monolayer InSe on AuIn2(111) by ML-r2SCAN+rVV10 -> unrelaxed interfacial cleavage energy 0.34 J m⁻²
Mg(OH)Cl (Pbca) by ML-r2SCAN+rVV10 -> bulk elastic modulus 44.3 GPa
ordered Ca$_{3}$Zn$_{1.5}$Cd$_{1.5}$PdO$_{8}$ (R-3m) by ML-DFT (r2SCAN) -> m$_{h}$* 2.13 m_e
Pd$_{2}$V$_{5}$Ti$_{2}$N$_{6}$(0001) slab (P3m1) by ML-RPBE -> RPBE-calculated hydrogen adsorption energy ΔE_H* -0.16 eV
HfTi$_{2}$Ni$_{2}$ (I4/mmm) by ML-DFT (r2SCAN) (remark: without LO-TO splitting) -> highest Γ-point phonon frequency 299 1/cm
Nb2AlC on GaN(000-1) by ML-r2SCAN with HSE06 band edges (remark: this method failed a lab check) -> n-type Schottky barrier height 0.90 eV
SrCu$_{4}$In$_{8}$ (P-4m2) by ML-r2SCAN, quasi-harmonic to first order -> mean linear thermal expansion coefficient at 300 K from r2SCAN 19.7 ppm/°C
ordered Ba$_{0.5}$Ca$_{0.5}$F$_{2}$ (Cmc2$_{1}$) by ML-DFT (r2SCAN) -> r2SCAN-BTE orientationally averaged lattice thermal conductivity at 300 K in the isotopically pure limit 1.32 W/m-K